Surrogate-model predictions

P42/mnm SnO2(100) on Pnma CaZrO3(100)
functional: ML-r²SCAN+rVV10
work of separation: 2.1 J/m²

face-centered cubic platinum (111)/trigonal magnesium chloride (0001) stack
functional: ML-r²SCAN+rVV10
remark: this method failed a lab check: work of separation
work of separation: 0.4 J/m²

α-Al (100)/monoclinic Bi2In4S9 (100) stack
functional: ML-r²SCAN+rVV10
remark: this method failed a lab check: work of separation
work of separation: 0.6 J/m²

marcasite-type nickel diantimonide (101)/tetragonal silver indium selenide (101) stack
functional: ML-r²SCAN+rVV10
remark: this method failed a lab check: work of separation
work of separation: 0.7 J/m²

Cmcm YGe(001) on P4/mmm Sr2Nb5O9(001)
functional: ML-r²SCAN+rVV10
work of separation: 1.4 J/m²

hexagonal tantalum diboride (10-12)/cubic germanium (100) stack
functional: ML-r²SCAN+rVV10
remark: this method failed a lab check: work of separation
work of separation: 2.6 J/m²

tetragonal Cr5B3 (101)/cubic ZrMo2 (110) stack
functional: ML-r²SCAN+rVV10
work of separation: 5.3 J/m²

rhombohedral zirconium dichloride (0001)/PbFCl-type lanthanum fluorosulfide (001) stack
functional: ML-r²SCAN+rVV10
work of separation: 0.2 J/m²